Estimated by a model fitted to DFT

Within surrogate HSE06, a complex of a Fe atom occupying an In lattice site and an interstitial F atom in bixbyite indium oxide (remark: shallow levels aren't counted) is found to have a (0/+1) thermodynamic transition level above the valence band edge of 0.49 eV.